ML estimates for materials that may not exist:

crystal	space group	theory	imaginary part of the interband dielectric function at 3 eV
Al2CuIr2NdV2	Pm, No. 6	ML-DFT-r2SCAN	16.7
ZnGaAs	P63mc	ML-DFT-r2SCAN	26.9
Sr2Cu2Zr3 intermetallic	Cmcm, No. 63	ML-r²SCAN+rVV10	9.9
yttrium zinc arsenide YZn3As3	Pm-3n, No. 223	ML-DFT-r2SCAN	16.1